However they are worded, all statements below give machine-learned estimates of the named method's results, not calculations or measurements. Some random noise has been added.

In this work, the best-site segregation energy for Ag at an interstitial site at the interface of NbC on Si(001) (remark: an idealized interface) at the ML-estimated DFT-r2SCAN level is about -1.79 eV.
Property: interfacial segregation energy (energy at the preferred interface site, taking the semiconductor interior as zero); system: B occupying one Si site at the interface between CoAl and Si(001) (remark: an idealized interface); ML-estimated DFT-r2SCAN value: -0.44 eV.
In ML-estimated DFT-r2SCAN, the work of separation after relaxation associated with Ag(001) deposited over Cl impurities at 1.3e15 cm⁻² on W-terminated WC(0001) (remark: not checked against measurements) is 0.73 J m⁻².
In the case of the interface between Cu(111) and YTaO₄(010) containing an amount of O equivalent to 0.70 ML (remark: this method failed a lab check: a work of adhesion's change between two substrates), the separation energy per unit area (after relaxation, impurity kept on the side that minimizes the energy) from ML-estimated r2SCAN+rVV10 is 0.4 J m⁻².
What does ML-estimated DFT-r2SCAN give for the relaxed adhesion energy (work per area to split the interface, minimized over which surface keeps the impurity) of corundum-type Al₂O₃(112̄0) coated with Pd(001), with 1.11 ML of P at the boundary (remark: not checked against measurements)? 0.1 J m⁻².
In the ML-estimated DFT-HSE06 description of Cd on Ge's site next to interstitial Ta in zinc-blende SiGe (F-43m, an ordered alloy), the binding energy of the complex (neutral pair from neutral constituents, energy cost of separating the pair) is about 1.69 eV.
